Estimates for ideal, clean interfaces

| compound | method | remark | result |
|---|---|---|---|
| film of Ba3MgNb2O9 (11-20) (P-3m1) on ZnSe (110) (F-43m) | estimated r2SCAN+rVV10 | - | interface separation energy 0.8 J m⁻² |
| Pm-3m FeNi3(111) on P6422 TaSi2(0001) | estimated r2SCAN+rVV10 | - | interface separation energy 4.61 J m⁻² |
| Fm-3m TiN(100) on I4/mmm TiH2(112) | estimated r2SCAN+rVV10 | - | interface separation energy 2.72 J m⁻² |
| film of NbRu (101) (P4/mmm) on Nb5Te4 (110) (I4/m) | estimated r2SCAN+rVV10 | - | interface separation energy 2.34 J m⁻² |
| Fm-3m Co(100) on Pm-3m AuZn(111) | estimated r2SCAN+rVV10 | - | interface separation energy 3.16 J m⁻² |
| Ca(001) on Al-ended Nb2AlC(0001) (211 MAX structure) | estimated r2SCAN+rVV10 | this method has passed no lab check, and failed one on pairs that react | work of interfacial separation per unit area 1.77 J m⁻² |
| film of Y2C (0001) (R-3m) on SrV2O6 (100) (Pnma) | estimated r2SCAN+rVV10 | this method failed a lab check: work of separation | interface separation energy 2.24 J m⁻² |
| film of Mg2SiO4 (101) (Pnma) on YCuO2 (11-20) (P63/mmc) | estimated r2SCAN+rVV10 | - | interface separation energy 2.07 J m⁻² |
| Fddd Ag2SO4(011) on Fm-3m K2Te(110) | estimated r2SCAN+rVV10 | - | interface separation energy 1.14 J m⁻² |
| film of YSi2 (10-11) (P6/mmm) on Sr2Si (001) (Pnma) | estimated r2SCAN+rVV10 | this method failed a lab check: work of separation | interface separation energy 1.16 J m⁻² |
| P42/nmc ZrO2(101) on P-3m1 Ge2Sb2Te5(0001) | estimated r2SCAN+rVV10 | - | interface separation energy 0.37 J m⁻² |
| CuPd(110) on ZrO2-ended BaZrO3(001) (cubic perovskite structure) | estimated r2SCAN+rVV10 | this method failed a lab check: a work of adhesion's change between two substrates | work of interfacial separation per unit area 1.35 J m⁻² |
| film of KMgF3 (110) (Pm-3m) on LaGaO3 (001) (Pnma) | estimated r2SCAN+rVV10 | - | interface separation energy 2.08 J m⁻² |
| film of YSi (010) (Cmcm) on BeTe (110) (F-43m) | estimated r2SCAN+rVV10 | this method failed a lab check: work of separation | interface separation energy 0.87 J m⁻² |
| film of HfSiS (001) (P4/nmm) on SiO2 (001) (P41212) | estimated r2SCAN+rVV10 | this method failed a lab check: work of separation | interface separation energy 1.51 J m⁻² |
| film of Pd3B (110) (Pnma) on CaGa4O7 (20-1) (C2/c) | estimated r2SCAN+rVV10 | this method failed a lab check: work of separation | interface separation energy 1.29 J m⁻² |